Machine-learning estimates, not calculations

{"formula": "P-31m Ta2N(0001) on I4/mmm WSi2(110)", "xc": "ML-estimated r2SCAN+rVV10", "W_sep [J m⁻²]": 5.32}
{"formula": "tetragonal Mo₂N(001)/hexagonal Hf(101̄0) interface", "xc": "ML-estimated r2SCAN+rVV10", "W_sep [J m⁻²]": 4.23}
{"formula": "tetragonal Ti₅Se₄(100)/orthorhombic Pd₂B(110) interface", "xc": "ML-estimated r2SCAN+rVV10", "W_sep [J m⁻²]": 1.15}
{"formula": "rhombohedral RbLuS₂(0001)/trigonal Pd₃P₂S₈(0001) interface", "xc": "ML-estimated r2SCAN+rVV10", "W_sep [J m⁻²]": 0.41}
{"formula": "orthorhombic ScAlN₂(010) [wurtzite (10-10)]/SiO₂(001) (P4₁2₁2) interface", "xc": "ML-estimated r2SCAN+rVV10", "W_sep [J m⁻²]": 2.84}
{"formula": "cubic LuMg(100)/cubic YH₂(111) interface", "xc": "ML-estimated r2SCAN+rVV10", "W_sep [J m⁻²]": 1.55}
{"formula": "α-Co₂Si(001)/orthorhombic Si₂CN₄(100) interface", "xc": "ML-estimated r2SCAN+rVV10", "remark": "this method failed a lab check: work of separation", "W_sep [J m⁻²]": 1.59}
{"formula": "X1 oxyorthosilicate-type La₂SiO₅(1̄01)/Ce(111) interface", "xc": "ML-estimated r2SCAN+rVV10", "remark": "this method failed a lab check: a work of adhesion's change between two substrates", "W_sep [J m⁻²]": 1.22}
{"formula": "cubic PdCu₃(100)/tetragonal PtS(110) interface", "xc": "ML-estimated r2SCAN+rVV10", "remark": "this method failed a lab check: work of separation", "W_sep [J m⁻²]": 2.22}
{"formula": "tetragonal TeO₂(110)/tetragonal CaMoO₄(112) interface", "xc": "ML-estimated r2SCAN+rVV10", "W_sep [J m⁻²]": 0.64}
{"formula": "I4/mcm KN3(001) on Pmmm KAuO2(010)", "xc": "ML-estimated r2SCAN+rVV10", "W_sep [J m⁻²]": 0.23}
{"formula": "tetragonal Bi₂O₂Se(101)/trigonal CuScS₂(112̄0) interface", "xc": "ML-estimated r2SCAN+rVV10", "W_sep [J m⁻²]": 0.92}
{"formula": "Pm-3m SrHg(110) on P21/m MoTe2(001)", "xc": "ML-estimated r2SCAN+rVV10", "W_sep [J m⁻²]": 1.08}
{"formula": "andalusite-type Al₂SiO₅(101)/Mo(110) interface", "xc": "ML-estimated r2SCAN+rVV10", "remark": "this method failed a lab check: a work of adhesion's change between two substrates", "W_sep [J m⁻²]": 1.41}
{"formula": "cubic ZrIr₃(110)/Co2Si-type Ni₂Ge(100) interface", "xc": "ML-estimated r2SCAN+rVV10", "W_sep [J m⁻²]": 4.53}
{"formula": "I4/mmm Pt2Si(101) on P312 SrGeTeO6(11-20)", "xc": "ML-estimated r2SCAN+rVV10", "remark": "this method failed a lab check: work of separation", "W_sep [J m⁻²]": 1.5}